At the ML-r2SCAN meta-GGA level, a (10-1) slab of AlRaGaO<sub>4</sub> (P-1, No. 2) (from the bulk band edges) shows an ionisation energy of 5.88 eV.
According to ML-HSE06 hybrid DFT, a (101) slab of TlSb<sub>2</sub>S<sub>4</sub>Cl (C2/m, No. 12) (from the bulk band edges) has an ionisation energy of 5.89 eV.
At the ML-HSE06 hybrid DFT level, the (010) surface of LaGaZrO5 (C2/c) (from the bulk band edges) shows an ionisation energy of 7.60 eV.
According to ML-HSE06 hybrid DFT, the (11-20) surface of Y7H2O7F5 (R3) (from the bulk band edges) has an ionisation energy of 5.78 eV.